# Estimates from a network trained on simulations for known or invented materials (not calculations)

ML-r²SCAN+rVV10 run on C4H8CdF4MoN2O4 (P3221) finished: m_h* = 5 mₑ
ML-r²SCAN+rVV10 run on P4/nmm WO3(001) on R3m InSe(0001) (remark: this method failed a lab check) finished: ideal work of separation = 0.2 J/m^2